Approximate values from a learned model for known or invented materials (not first-principles results).

With ML-r2SCAN+rVV10, we obtain for Pb3Si10Te10S3 [R3, No. 146] a modulus of rigidity of 18 GPa.

Calculations on Sm3Tl2O2 [R-3m, No. 166] with ML-PBEsol + spin-orbit coupling yield a ρ(300 K) of 52 μΩ·cm.

Calculations on Tl3P3H9C9N8O8 [P-1, No. 2] with ML-HSE06 yield a predicted E_gap of 4.3 eV.

Calculations on ScAu2In2 [P-3m1, No. 164] with ML-r²SCAN yield a ρ(300 K) of 15 μΩ·cm.

With an ML model of a dielectric-dependent hybrid + spin-orbit coupling, we obtain for β-In0.25Ga1.75O3/β-Al0.75In0.5Ga0.75O3 on β-Al0.5Ga1.5O3(010) (remark: this method failed a lab check) an electron barrier from the first layer into the second layer of 0.2 eV.

With ML-r²SCAN, we obtain for DyScOSe2 [P4/nmm] a hole effective mass of 0.8 m0.

Calculations on Cd(0001) on Li2O(111) (antifluorite structure) with ML-r2SCAN+rVV10 with HSE06 band edges yield a ΦBn of 4.7 eV.

Calculations on a film of crystalline HfTiN2 on ZrO2, with 2 O/nm² at the interface with ML-r²SCAN (remark: a learned potential made the glass; this method failed a lab check) yield an effective work function (EWF) of 3.9 eV.

With an ML model of a dielectric-dependent hybrid + spin-orbit coupling, we obtain for a β-Ga1.25Al0.75O3/β-In0.5Al0.5GaO3 heterostructure on β-AlGaO3(010) (remark: this method failed a lab check) an electron barrier from the first layer into the second layer of -1.0 eV.

Calculations on Fe3CoC [Cmcm] with ML-r²SCAN yield a heat of formation of 0.1 eV/atom.

Calculations on LaAu6In2 [Immm] with ML-r²SCAN yield a predicted E_gap of 0.0 eV.

With ML-r2SCAN+rVV10 with HSE06 band edges, we obtain for Cl on the S site in HfP2S6 [Fdd2, No. 43] (in the growth that favours it most) (remark: further charges may be stable) a midgap formation energy of 1.2 eV.

Calculations on MgZrBi(001) surface [P4/nmm, No. 129] with an ML model of the study of adsorption in HSE06 (starting from r2SCAN's structures) yield an energy of adsorption of CO from the Heyd–Scuseria–Ernzerhof (HSE06) functional of -0.4 eV.

With ML-PBEsol, we obtain for Zr3Ni4 [Cmcm, No. 63] a B0 of 161 GPa.

With ML-r²SCAN, we obtain for TiV4O12 [C2, No. 5] (at 300 K) an isotopically pure κph of 1.5 W m-1 K-1.

Calculations on the (0001) surface of Zn2IrAl [P-3m1] with ML-RPBE yield a ΔE_CH3* (RPBE) of 0.9 eV.

Calculations on Pb3HfO8 [P2/c, No. 13] with ML-r²SCAN yield a hole effective mass of 2.9 m0.

Calculations on MgZrIrIn [F-43m, No. 216] with ML-r²SCAN yield a modulus of rigidity of 53 GPa.

With an ML model of a dielectric-dependent hybrid + spin-orbit coupling, we obtain for a β-Ga1.75In0.25O3/β-Al0.75In0.5Ga0.75O3 heterostructure on β-Al0.5In0.25Ga1.25O3(−201) (remark: this method failed a lab check) a hole barrier from the first layer into the second layer of -0.1 eV.

With ML-DD-RSH-CAM with spin-orbit coupling, we obtain for Mg2IrO4 [P-62m, No. 189] a predicted E_gap of 1.9 eV.

With ML-r2SCAN+rVV10 with HSE06 band edges, we obtain for B on the Ge site in germanium disulfide [I41/acd, No. 142] (in the growth that favours it most) (remark: further charges may be stable) a midgap formation energy of 0.7 eV.

Calculations on C on P's site in CdGaPS [R3m] with ML-HSE06 (remark: further charges may be stable) yield an acceptor ionization energy (0/-) of 0.1 eV.

With ML-r2SCAN and r2SCAN+rVV10, we obtain for Cs3CaGe4Te3S9 [P63] a high-frequency relative permittivity of 4.9.

Calculations on a neutral O-site vacancy in Ac4Ni3O10 [P222, No. 16] (O-rich) with ML-r2SCAN+U yield a defect formation enthalpy ΔHf of 1.8 eV.

With ML-r²SCAN, we obtain for Y2NbZn18W3 [Fmmm, No. 69] a heat of formation of -0.1 eV/atom.

With ML-r2SCAN+rVV10, we obtain for SnTeS [P-1, No. 2] (remark: without LO-TO splitting) an ω_max(Γ) of 320 cm⁻¹.

With ML-r²SCAN, we obtain for LaAu2GeSi [I4mm, No. 107] a Drude plasma frequency of 4.9 eV.

With ML-HSE06, we obtain for Si5H2W2O15 [P-3, No. 147] a high-frequency relative permittivity of 2.8.

With ML-HSE06 + spin-orbit coupling, we obtain for GaAs0.875P0.125/GaAs on InP(001) (remark: this method failed a lab check) a hole barrier from the first layer into the second layer of 0.0 eV.

Calculations on Sr2PbO3 [Immm] with ML-r²SCAN yield a CBM effective mass of 0.4 m0.

Calculations on interstitial H in InSb [P63mc] with ML-r2SCAN+rVV10 with HSE06 band edges (remark: further charges may be stable) yield a donor level (+/0) above Ev of 0.3 eV.

Calculations on dilute-limit As incorporation in iridium [Fm-3m, No. 225] with ML-r²SCAN yield an impurity solution energy relative to its pure element of 1.6 eV.